Machine-learning estimates, not calculations

V5Si3 (110) (I4/mcm) on top of NaF (100) (Fm-3m)
functional: ML-predicted r2SCAN+rVV10
remark: this method failed a lab check: work of separation
W_sep: 0.97 J/m^2

BN (0001) (P6_3/mmc) on top of PbBrF (001) (P4/nmm)
functional: ML-predicted r2SCAN+rVV10
W_sep: 0.26 J/m^2

K (110) bonded to MgF2 (101) (rutile structure)
functional: ML-predicted r2SCAN+rVV10
remark: this method failed a lab check: a work of adhesion's change between two substrates
W_sep: 0.35 J/m^2

P213 PtAl(100) on P4/mmm TiAl(101)
functional: ML-predicted r2SCAN+rVV10
W_sep: 3.45 J/m^2